Machine-learning estimates, not calculations

I4/mmm Gd2BiO2(001) on P6/mmm AlB2(10-12) was studied in ML-predicted r2SCAN+rVV10, where its ideal work of separation (W<sub>sep</sub>) equals 2.77 J m-2.